Surrogate-model predictions

{"compound": "P63/mmc Hf(10-10) on F-43m ZnTe(110)", "method": "ML-predicted r2SCAN+rVV10", "remark": "this method failed a lab check: work of separation", "work of separation W_sep [J m⁻²]": 1.95}